Estimated by a model fitted to DFT

{"formula": "anti-PbCl2-type Cs2S (100) with an A15 Nb3Au (100) overlayer", "xc": "ML-estimated r2SCAN+rVV10", "remark": "this method failed a lab check: work of separation", "work of separation [J/m²]": 1.07}
{"formula": "Fm-3m Rh(100) on Pm-3m KMgH3(100)", "xc": "ML-estimated r2SCAN+rVV10", "remark": "this method failed a lab check: work of separation", "work of separation [J/m²]": 1.15}